AgAl₂PdSr₆ [P4/nmm]
functional: ML-r2SCAN
daylight through a 10 nm film: 44.5 %

Ir₇Nb [Fm3̄m]
functional: ML-r2SCAN
daylight through a 10 nm film: 9.6 %

Ge₆In₂Sn [P3̄m1]
functional: ML-r2SCAN
daylight through a 10 nm film: 16.8 %

Hf₄Pd₃Rh [Pm]
functional: ML-r2SCAN
daylight through a 10 nm film: 26.9 %

Zn5Ge4Cu [P4/mmm]
functional: ML-r2SCAN
daylight through a 10 nm film: 18.9 %

Zr4AlC2Sb [P-6m2]
functional: ML-r2SCAN
daylight through a 10 nm film: 32.3 %

Ba2Ca2Al7Ni2Ag4 [Immm]
functional: ML-r2SCAN
daylight through a 10 nm film: 30.7 %

InS₄Sc₂ [Fd3̄m]
functional: ML-r2SCAN
daylight through a 10 nm film: 84.2 %

As₄CaLa [Imm2]
functional: ML-r2SCAN
daylight through a 10 nm film: 38.5 %

Y2CoS [Cmcm]
functional: ML-r2SCAN
daylight through a 10 nm film: 36.2 %

Rh₂Sc₂Sn₃ [C2/m]
functional: ML-r2SCAN
daylight through a 10 nm film: 25.9 %

Ag₆As₅Ca [Cmmm]
functional: ML-r2SCAN
daylight through a 10 nm film: 40.2 %

MoSi₂V [P4/mmm]
functional: ML-r2SCAN
daylight through a 10 nm film: 23.0 %

Mg4Au2Al [Cmmm]
functional: ML-r2SCAN
daylight through a 10 nm film: 20.3 %

La₃Zn₂ [I4/mmm]
functional: ML-r2SCAN
daylight through a 10 nm film: 22.5 %

Ba₃Zr₂ [Cmcm]
functional: ML-r2SCAN
daylight through a 10 nm film: 29.8 %

CuFeGe₂Sc [I4̄m2]
functional: ML-r2SCAN
daylight through a 10 nm film: 29.0 %

Ag₃CoNi₁₅ [I4/m]
functional: ML-r2SCAN
daylight through a 10 nm film: 23.2 %

Ag₃Bi₄S₂ [P31m]
functional: ML-r2SCAN+rVV10
daylight through a 10 nm film: 20.7 %

MnMoVZr [P4mm]
functional: ML-r2SCAN
daylight through a 10 nm film: 18.5 %

Ga₄Pt₃RhSr₂ [P4̄m2]
functional: ML-r2SCAN
daylight through a 10 nm film: 28.7 %

Fe₈Pt [I4/mmm]
functional: ML-r2SCAN
daylight through a 10 nm film: 24.0 %

Zr4RuAl [I422]
functional: ML-r2SCAN
daylight through a 10 nm film: 21.7 %

AlLa₃NiPt₂Zn₂ [Amm2]
functional: ML-r2SCAN
daylight through a 10 nm film: 27.7 %

GeNb₅ [P6̄2m]
functional: ML-r2SCAN
daylight through a 10 nm film: 16.8 %

AgHf₂Mo [P4/mmm]
functional: ML-r2SCAN
daylight through a 10 nm film: 26.1 %

Rh₁₅SnTi₄ [P4/mmm]
functional: ML-r2SCAN
daylight through a 10 nm film: 9.6 %

YRuSi2 [P21/m]
functional: ML-r2SCAN
daylight through a 10 nm film: 31.3 %

GePt₉SbSi [P3̄1m]
functional: ML-r2SCAN
daylight through a 10 nm film: 12.3 %

In₃PbRh₉TlZn₆ [P6̄m2]
functional: ML-r2SCAN
daylight through a 10 nm film: 27.4 %

Ga₁₁Ge₂Hf₄Ni₂Sn₈Sr₄ [C2/m]
functional: ML-r2SCAN
daylight through a 10 nm film: 18.1 %

In₅RhY₆ [P3]
functional: ML-r2SCAN
daylight through a 10 nm film: 25.5 %